Source of all values: a machine-learned model estimating the named method's output, not calculations or measurements. Some random noise has been added.

Method: surrogate HSE06; property: neutral-state binding energy; structure: the first-neighbour pair formed by a single Co atom replacing Si and Sn substituting for Si in silicon; value: about 0.2 eV.
Property: neutral-pair binding energy (positive when the pair is more stable than its separate neutral parts); system: an interstitial Ta atom in the first coordination shell of Re at a site normally held by Ge in germanium; surrogate HSE06 value: 2.3 eV.
Here the neutral-state binding energy for an interstitial W atom adjacent to substitutional C on the Ge site in SiGe, ordered as zinc blende (the real alloy is random) is given by surrogate HSE06 as about 0.43 eV.
In this work, the association energy (energy released on pairing, with all species neutral) for a pair of adjacent defects in silicon comprising Mn on the Si sublattice and a single vanadium interstitial at the surrogate HSE06 level is about 2.8 eV.
Evaluating the vacancy-dopant cluster binding energy (amount by which the neutral cluster lies below all its isolated neutral parts) for the vacancy-dopant cluster BSn2V in Ge with surrogate HSE06 gives 1.54 eV.
Estimated neutral-state binding energy for the nearest-neighbour pair of vanadium substituting for Ge and the F_i defect in Ge (Fd-3m) (surrogate HSE06): 2.3 eV.
